hexagonal Nb3SbS6 (10-10) in P6_322 / ML-r2SCAN / surface energy 1.01 J/m2
hexagonal Ni2HfTa (10-12) in P6_3/mmc / ML-r2SCAN / surface energy 2.42 J/m2
InTa3N6 in R3, (11-20) surface / ML-r2SCAN / surface energy 1.62 J/m2
tetragonal AlHf6SbC2 (110) in I4mm / ML-r2SCAN / surface energy 1.81 J/m2